Estimates for ideal, clean interfaces

formula & method & remark & result \\
\hline
Pt3Sn(111) on BN(110) (zinc blende structure) & ML-r²SCAN+rVV10 & this method failed its lab check & work of interfacial separation per unit area 1.04 J m⁻² \\
P63/mmc NbSe2(0001) on Cmcm HfTe5(010) & ML-r²SCAN+rVV10 & - & interface separation energy 0.23 J m⁻² \\
rhombohedral Sr$_{3}$V$_{2}$O$_{8}$(0001) on rhombohedral MgPdF$_{6}$(01$\bar{1}$2) & ML-r²SCAN+rVV10 & - & interface separation energy 0.65 J m⁻² \\
tetragonal Fe$_{2}$B(211) on orthorhombic CoGe$_{2}$(110) & ML-r²SCAN+rVV10 & - & interface separation energy 3.41 J m⁻² \\
monoclinic TaSe$_{3}$(10$\bar{2}$) on cubic Mo(100) & ML-r²SCAN+rVV10 & - & interface separation energy 2.56 J m⁻² \\
C2/m Pt3Si(110) on P63/mmc Sc2O2S(0001) & ML-r²SCAN+rVV10 & this method failed a lab check: work of separation & interface separation energy 0.99 J m⁻² \\
RuAl(110)–Hf-terminated SrHfO$_{3}$(010) interface & ML-r²SCAN+rVV10 & this method failed a lab check: a work of adhesion's change between two substrates & work of interfacial separation per unit area 1.56 J m⁻² \\
trigonal V$_{6}$C$_{5}$(0001) on tetragonal Pa(101) & ML-r²SCAN+rVV10 & - & interface separation energy 4.75 J m⁻² \\
P4132 Nb3Al2C(110) on Fd-3m Ge(110) & ML-r²SCAN+rVV10 & this method failed a lab check: work of separation & interface separation energy 2.73 J m⁻² \\
Im-3m Na(110) on P63/mmc PdTe(10-10) & ML-r²SCAN+rVV10 & - & interface separation energy 1.47 J m⁻² \\
tetragonal MgF$_{2}$(101) on orthorhombic ScAlO$_{3}$(001) & ML-r²SCAN+rVV10 & - & interface separation energy 1.19 J m⁻² \\
cubic V(110) on hexagonal TaSi$_{2}$(0001) & ML-r²SCAN+rVV10 & - & interface separation energy 5.51 J m⁻² \\
orthorhombic Co$_{2}$Si(101) on tetragonal Pt$_{2}$Si(112) & ML-r²SCAN+rVV10 & - & interface separation energy 3.52 J m⁻² \\
Hf(0001)–PtCoO$_{2}$(01$\bar{1}$2) interface & ML-r²SCAN+rVV10 & this method has passed no lab check, and failed one on pairs that react & work of interfacial separation per unit area 4.46 J m⁻² \\
cubic Li(100) on tetragonal HfGeO$_{4}$(001) & ML-r²SCAN+rVV10 & this method failed a lab check: work of separation & interface separation energy 2.51 J m⁻² \\
tetragonal Nb$_{21}$S$_{8}$(110) on cubic AuZn(100) & ML-r²SCAN+rVV10 & - & interface separation energy 3.7 J m⁻² \\
cubic Li(100) on rhombohedral LaAlO$_{3}$(11$\bar{2}$0) & ML-r²SCAN+rVV10 & this method failed a lab check: work of separation & interface separation energy 1.21 J m⁻² \\
orthorhombic PbCl$_{2}$(001) on hexagonal CdSe(0001)A & ML-r²SCAN+rVV10 & - & interface separation energy 0.65 J m⁻² \\
monoclinic Ni$_{3}$Sn$_{4}$(20$\bar{1}$) on orthorhombic Nb$_{3}$B$_{4}$(001) & ML-r²SCAN+rVV10 & - & interface separation energy 3.6 J m⁻² \\
orthorhombic Sc$_{2}$S$_{3}$(001) on cubic Cu$_{2}$O(110) & ML-r²SCAN+rVV10 & - & interface separation energy 1.61 J m⁻² \\
cubic TiN(100) on hexagonal Lu(10$\bar{1}$1) & ML-r²SCAN+rVV10 & - & interface separation energy 2.7 J m⁻² \\
orthorhombic Ca$_{2}$Sn(001) on orthorhombic MgNb$_{2}$O$_{6}$(110) & ML-r²SCAN+rVV10 & - & interface separation energy 1.92 J m⁻² \\
cubic Mo(110) on cubic ErMg(110) & ML-r²SCAN+rVV10 & - & interface separation energy 3.3 J m⁻² \\
cubic Ca(111) on trigonal MgCl$_{2}$(0001) & ML-r²SCAN+rVV10 & this method failed a lab check: work of separation & interface separation energy 0.22 J m⁻² \\
cubic HfRu(100) on hexagonal HfB$_{2}$(10$\bar{1}$1) & ML-r²SCAN+rVV10 & - & interface separation energy 4.55 J m⁻² \\
orthorhombic ZrPtGe(001) on hexagonal WC(11$\bar{2}$0) & ML-r²SCAN+rVV10 & - & interface separation energy 3.59 J m⁻² \\
Rh(001)–Ni$_{2}$Si(100) interface & ML-r²SCAN+rVV10 & this method has passed no lab check, and failed one on pairs that react & work of interfacial separation per unit area 4.39 J m⁻² \\
orthorhombic YGe$_{3}$(010) on cubic LaSe(100) & ML-r²SCAN+rVV10 & - & interface separation energy 1.81 J m⁻² \\
orthorhombic SrHfO$_{3}$(010) on orthorhombic CaZrO$_{3}$(010) & ML-r²SCAN+rVV10 & - & interface separation energy 3.07 J m⁻² \\
Pnma HfSi(001) on C2/c GdNbO4(010) & ML-r²SCAN+rVV10 & this method failed a lab check: work of separation & interface separation energy 1.28 J m⁻² \\
cubic LiF(100) on tetragonal AlInP$_{2}$(100) [zincblende (110)] & ML-r²SCAN+rVV10 & - & interface separation energy 0.31 J m⁻² \\
cubic Pt(110) on hexagonal CrSi$_{2}$(10$\bar{1}$0) & ML-r²SCAN+rVV10 & this method failed a lab check: work of separation & interface separation energy 5.14 J m⁻² \\